| Compound | Space group | Theory | Result |
|---|---|---|---|
| Ba2S4Y | #139 | ML-DFT (r2SCAN) | unscreened plasma energy (minimum over polarisation directions) 0.46 eV |
| CuLi3Rb2S2Se | #12 | ML-r²SCAN, of the electrons alone, at long wavelengths | refraction index 1.99 |
| Mg2Sn4Y3 | #12 | ML-DFT (r2SCAN) | bare Drude plasma energy 2.73 eV |
| Ag3Br4Rb | #121 | ML-r²SCAN+rVV10 shifted to the HSE06 gap | reciprocal dispersive power 17.3 |